| Formula | Symmetry | System | Method | Remark | Result |
|---|---|---|---|---|---|
| rhombohedral ZrMn2Al10Ga2P2 | R3m, rhombohedral | - | ML-r²SCAN | - | bulk modulus 92 GPa |
| triclinic ZnGa3In | P-1, triclinic | - | ML-r²SCAN | - | shear modulus 14 GPa |
| InSiP3O11 | R-3c | - | ML-r²SCAN+U | without LO-TO splitting | highest zone-center phonon 1284 cm-1 |
| monoclinic AgCu15Mo8O32 | C2, monoclinic | - | ML-r²SCAN | - | mean lattice thermal conductivity with one isotope of each element at 300 K by the Boltzmann equation in r2SCAN 0.8 W/(m K) |
| c-BN (001) with a Mo3Ge overlayer | - | - | ML-r²SCAN with HSE06 band edges | this method failed a lab check | electron barrier 3.4 eV |
| P21/c HfO2(10-1) on F-43m ZnSe(110) | - | - | ML-r²SCAN+rVV10 with HSE06 band edges | - | valence offset (film less substrate) -2.2 eV |
| Ca3Sc3TaSi2O14 | P321 | - | ML-HSE06 | - | electronic permittivity 3.3 |
| trigonal LaInIrO6 | P-31c, trigonal | (2-1-12)-oriented surface | ML-r²SCAN+rVV10 | - | ionization potential 5.7 eV |
| film of P-3m1 ZrTe2 (0001) on C2/m Pt3Si (10-1) | - | - | ML-r²SCAN+rVV10 | this method failed a lab check | work of separation 1.0 J/m² |
| Ba2SrMgSb2O | Immm | at 300 K | ML-r²SCAN+rVV10 | - | isotopically pure lattice thermal conductivity 2.5 W/(m K) |
| bilayer Nb3WSe8 | - | - | ML-r²SCAN+rVV10 | this method failed a lab check | work of separation 0.37 J/m² |
| EuMg3AlZn5 | P-6 | - | ML-r²SCAN | - | predicted band gap 0.0 eV |
| Zn0.5Cd0.5Se/In0.5625Ga0.4375As0.5625P0.4375 on InP(001) | - | - | ML-HSE06 + SOC | this method failed a lab check | electron barrier from the first layer into the second -0.1 eV |
| YScO3/KxNa1−xNbO3 (x = 0.5) interface, coherently strained to (001)-oriented SrTiO3 | - | - | an ML model of a dielectric-dependent hybrid + SOC | this method failed a lab check | hole barrier from the first layer into the second -0.1 eV |
| As in the Al matrix (T = 800 K) | - | - | ML-r²SCAN | - | free energy of segregation to grain boundaries -0.5 eV |
| AlxGa1−xP (x = 0.6875)/AlxGa1−xP (x = 0.3125) interface, coherently strained to (001)-oriented GaAs | - | - | ML-HSE06 + SOC | this method failed a lab check | hole barrier from the first layer into the second -0.2 eV |
| hexagonal EuCu2Al3 | P6/mmm, hexagonal | (11-22)-oriented surface | ML-r²SCAN | - | work function 3.8 eV |
| C4H3N3O4 | P21/c | - | ML-r²SCAN | - | mean lattice thermal conductivity with one isotope of each element at 300 K by the Boltzmann equation in r2SCAN 1.8 W/(m K) |
| rhombohedral LaCuO2 | R-3m, rhombohedral | point defect Mg_Cu, Δμ at the growth limit of lowest defect ΔHf | ML-r²SCAN with HSE06 band edges | further charges may be stable | formation energy with Fermi level in mid gap 2.7 eV |
| orthorhombic EuPdHg2 | Cmcm, orthorhombic | (010)-oriented surface | ML-r²SCAN | - | work function 3.0 eV |
| monoclinic Y2Fe3F15 | C2, monoclinic | Y and Fe on each other's sites, charge: 0 | ML-r²SCAN+U | - | energy to exchange two nearby atoms 1.4 eV |
| a-B–Se–S (12 at.% B, 45 at.% Se and 43 at.% S) | - | - | ML-r²SCAN+rVV10 | a learned potential made the glass | formation energy -0.1 eV/atom |
| P-4m2 CdZnTe2 (112) [zincblende (110)] on top of P-4m2 CdZnTe2 (100) [zincblende (110)], fit 4 | - | - | ML-r²SCAN+rVV10 with HSE06 band edges | - | valence offset (film less substrate) 0.0 eV |
| trigonal FrAl(SO4)2 | P-3, trigonal | (2-1-11)-oriented surface | ML-r²SCAN | - | surface energy 0.4 J/m2 |
| Ge (110) with a Ru2P overlayer | - | - | ML-r²SCAN | - | interface energy 0.7 J/m² |
| hexagonal silver | P6_3/mmc, hexagonal | dilute Cu solute | ML-r²SCAN | - | heat of solution from its element 0.4 eV |
| 1L-ZrS3 supported on ZrSiS | - | - | ML-r²SCAN+rVV10 with HSE06 band edges | this method failed a lab check | electron barrier 0.2 eV |
| amorphous Ta62Co33Ge5 oxide | - | - | ML-r²SCAN with HSE06's shift | a learned potential made the glass; this method failed a lab check | predicted Tauc gap 4.5 eV |
| rhombohedral SmScTe3 | R3m, rhombohedral | point defect Sm_Te | ML-DD-RSH-CAM | further charges may be stable; 4f levels left out | transition level above valence band (0/-1) 0.9 eV |
| Mg5SSe4 | I4/m | - | ML-r²SCAN+rVV10 | - | bulk modulus 71 GPa |
| filled skutterudite CeRu4P12 | - | - | ML-r²SCAN | - | electron effective mass 6 m_e |
| tetragonal CsPb2Sb2 | I4/mmm, tetragonal | (103)-oriented surface | ML-r²SCAN+rVV10 | - | surface energy 0.3 J/m2 |